Values estimated by a neural network for real and hypothetical materials (not simulated directly):

## ScGa3/GaN(0001) stack
ML-r2SCAN results
interface energy: 0.5 J/m²

## orthorhombic Ba2MgAs2 in Cmc2_1, point defect Ce_Mg
ML-HSE06 results
remark: further charges may be stable
transition level above valence band (+1/0): 1.3 eV

## trigonal AcH2I in P-3m1, point defect P_I
an ML model of the study of a defect (r²SCAN+rVV10, against HSE06's band edges, with one trapped carrier's self-interaction removed) results
remark: further charges may be stable
defect's formation energy in mid-gap, under the growth that favours it: 3.8 eV

## Sc3Si5/InGaP2(110) stack
ML-r²SCAN with HSE06 band edges results
remark: this method failed a lab check
electron barrier: 0.7 eV

## single-layer SnSe2 on a VN(100) electrode
ML-r²SCAN+rVV10 results
unrelaxed work of separation: 0.9 J/m²

## MoIr/AlAs(001) stack
ML-r2SCAN results
interface energy: 1.2 J/m²

## β-(Al0.375Ga0.625)2O3/β-(Al0.75Ga0.25)2O3 interface, (010) orientation, at the in-plane lattice constant of β-In0.25Ga1.75O3
an ML model of a dielectric-dependent hybrid+SOC results
remark: this method failed a lab check
electron barrier from the first layer into the second: 0.7 eV

## tetragonal Ag2Hg3Ge3S6(100) slab in I-4m2
ML-r²SCAN+rVV10 results
work function: 5.0 eV

## rhombohedral PdAu2Bi4(10-14) slab in R-3m
ML-r²SCAN+rVV10 results
work function: 4.3 eV

## PbTiO3/NaNbO3 interface, (001) orientation, at the in-plane lattice constant of LaScO3
an ML model of a dielectric-dependent hybrid+SOC results
remark: this method failed a lab check
electron barrier from the first layer into the second: -0.2 eV

## monoclinic Li3Ca2TaO6 in C2/m
ML-r2SCAN results
mean lattice thermal conductivity with one isotope of each element at 300 K by the Boltzmann equation in r2SCAN: 2.3 W/(m K)

## ZrN on SiGe(001)
ML-r2SCAN results
interface energy: 1.6 J/m²

## Gd3Si5/In2AsP(001) stack
ML-r2SCAN results
interface energy: -0.1 J/m²

## Mg7Zr3Zn3Pd in R3m
ML-r2SCAN results
estimated band gap: 0.0 eV

## Zn2TeSe in I-42d, Te on Zn's site
ML-HSE06 results
remark: further charges may be stable
transition level above valence band (0/-1): 1.6 eV

## Hf5MoFe4 in P4/mmm
ML-PBEsol+SOC results
phonon-limited resistivity at 300 K: 19 μΩ cm

## amorphous Si–Zr–O (28.3 at.% Si, 5 at.% Zr and 66.7 at.% O)
ML-r2SCAN results
remark: a learned potential made the glass
static dielectric constant: 4.9

## YGe on H-terminated diamond(110)
ML-r²SCAN with HSE06 band edges results
remark: this method failed a lab check
electron barrier: 4.2 eV

## monoclinic CsLa3SbAsTe2 in P2/m
ML-HSE06 results
estimated band gap: 0.8 eV

## cubic Gd3Ni6Ga2(310) slab in Im-3m
ML-r2SCAN results
surface energy: 1.5 J/m2

## La2O3 in Pbcn, O and La on each other's sites, charge: 0
ML-r2SCAN results
energy to exchange two nearby atoms: 8.2 eV

## TaPd2/ZnTe(001) stack
ML-r²SCAN with HSE06 band edges results
remark: this method failed a lab check
electron barrier: 1.3 eV

## tetragonal Sr5O3(001) slab in P4/nmm
ML-r2SCAN results
work function: 2.9 eV

## I-42d CuGaSe2(101) on I41/amd HfSiO4(100)
ML-r²SCAN+rVV10 results
remark: this method failed a lab check
work of separation: 0.5 J/m²